{"formula": "Cu(001) on Mg-ended KMgF3(001) (cubic perovskite structure)", "xc": "ML-r2SCAN+rVV10", "remark": "this method failed a lab check", "adhesion energy Wad (capped at twice the metal's surface energy) [J/m^2]": 0.5}
{"formula": "Ra2Sb2O7", "sg": "Cm", "xc": "ML-r2SCAN with spin–orbit coupling", "conduction-band spin-splitting coefficient α [eV Å]": 0.074}
{"formula": "AgMnI3O9", "sg": "P-1", "xc": "ML-r2SCAN with spin–orbit coupling", "spin-splitting coefficient αVB [eV Å]": 0.000}
{"formula": "scandium indium nitride (ScIn3N)", "sg": "Pm-3m", "xc": "ML-r²SCAN", "Debye velocity [km/s]": 2.4}
{"formula": "intermetallic TiRuTa", "sg": "Pmmm", "xc": "ML-r²SCAN", "R_min at the reflectivity dip [%]": 55}
{"formula": "LiMg(GaH3)2(BH4)3", "sg": "P63/m", "xc": "ML-r²SCAN", "first moment of the normalized phonon density of states [cm⁻¹]": 999}
{"formula": "intermetallic InFeMn2", "sg": "Fm-3m", "xc": "ML-PBEsol", "net spin moment [μB per atom]": 0.00}
{"formula": "BiSb3Te3", "sg": "R3m", "xc": "ML-r2SCAN+rVV10", "ε′(633 nm)": 0}
{"formula": "scandium lutetium nitride (ScLuN2)", "sg": "P-4m2", "case": "T = 300 K", "xc": "ML-r²SCAN", "phonon thermal conductivity parallel to c [W/m·K]": 31}
{"formula": "Na2Mg2Sb3O9N", "sg": "P213", "case": "at 300 K", "xc": "ML-r²SCAN", "percentage of lattice thermal conductivity from wave-like tunnelling": 15}
{"formula": "Mn6NbAl2CuMo6", "sg": "Cm", "xc": "ML-r²SCAN", "reflectance at 450 nm [%]": 56}
{"formula": "intermetallic LaYPdPt2", "sg": "P-3m1", "xc": "ML-r²SCAN", "imaginary dielectric function ε2 (interband only) at 1.5 eV": 17}
{"formula": "potassium iridium telluride (KIrTe3)", "sg": "P21/m", "xc": "ML-r2SCAN+rVV10", "Young's modulus E [GPa]": 45}
{"formula": "thallium lithium bismuth fluoride (TlLiBiF6)", "sg": "P-31c", "xc": "ML-r2SCAN shifted to the HSE06 gap", "photon energy at which the direct absorption coefficient reaches 1 μm⁻¹ [eV]": 3.7}
{"formula": "Ba2RhBiN", "sg": "P3m1", "xc": "ML-r2SCAN+rVV10", "imaginary dielectric function ε2 (interband only) at 1.25 eV": 7}
{"formula": "intermetallic LaNi3GaTl", "sg": "P6/mmm", "xc": "ML-r²SCAN", "imaginary dielectric function ε2 (interband only) at 0.75 eV": 43}